Compound  Symmetry  System  Method  Remark  Result
monolayer SnSe on Cu(100)  -  -  ML-r2SCAN+rVV10 with HSE06 band edges  this method failed a lab check  electron Schottky barrier 0.57 eV
V2BTe6  #12  -  ML-HSE06  -  predicted energy band gap 0.00 eV
Sr3Sc3Ag4Au2  #225  -  ML-r²SCAN  -  free-carrier plasma frequency 3.30 eV
AgInSeS  Cc  Ag vacancy  ML-r2SCAN+rVV10 with HSE06 band edges  further charges may be stable  (0/-) level relative to the valence band maximum 0.03 eV
cubic NiO(100)/cubic PbTe(100) heterostructure  -  -  ML-r2SCAN+rVV10 with HSE06 band edges  -  ΔEv (NiO relative to PbTe) -0.93 eV
Sr4Mn3H2F18  #14  -  ML-r2SCAN+U  -  predicted energy band gap 3.31 eV
tetragonal MgH2(100)/rhombohedral Al2O3(0001) heterostructure  -  -  ML-r2SCAN+rVV10 with HSE06 band edges  -  ΔEv (MgH2 relative to Al2O3) 0.73 eV
LiLaAs2  P4/nmm  (103) surface  ML-r²SCAN  -  vacuum work function 3.58 eV
WSSe monolayer (Se side down)/Au(110)  -  -  ML-r2SCAN+rVV10 with HSE06 band edges  this method failed a lab check  electron Schottky barrier 0.90 eV
Ti2NbC  #71  -  ML-r2SCAN+rVV10  -  modulus of rigidity 81 GPa
La3Os/a-SiO2  -  -  ML-r²SCAN  a learned potential made the glass  unrelaxed work of adhesion 2.43 J/m2
Na2ZrMoO6  #14  -  ML-HSE06  -  predicted energy band gap 3.14 eV
InGaP2(110) contacted by Gd3Si5  -  -  ML-r²SCAN  -  interfacial energy -0.22 J/m2
Ca10V6Zn5O30  P21/c  -  ML-r2SCAN+U, with HSE06's ε∞  -  εs 15.6
Pb3Re on amorphous SiO2  -  -  ML-r²SCAN  a learned potential made the glass; this method failed a lab check  WF_eff 3.91 eV
K3Sc3ZrS8  P42/mbc  (110) surface  ML-r²SCAN  -  IP 4.71 eV
Ti4In3P2C3  #194  -  ML-r²SCAN  without LO-TO splitting  highest Γ-point phonon frequency 670 cm-1
Mg2Co12P7  #174  -  ML-r²SCAN  -  predicted energy band gap 0.00 eV
BSI  #29  -  ML-r2SCAN+rVV10  -  K0 30.0 GPa
Zn5In2Te8  #5  -  ML-HSE06  -  predicted energy band gap 1.71 eV
Cu3GaTe4  R3m  -  ML-r2SCAN+rVV10  -  ΔEf -0.15 eV atom⁻¹
CaTaAsO6  #163  (11-24) facet, from the bulk band edges  ML-HSE06  -  IP 8.64 eV
strontium monosulfide (SrS)  #225  point defect O_S  ML-DD-RSH-CAM  further charges may be stable  (+/0) level relative to the valence band maximum 0.58 eV
Hf2Zr2ZnGa4O15  #166  -  ML-r²SCAN  -  mh* 2.68 m₀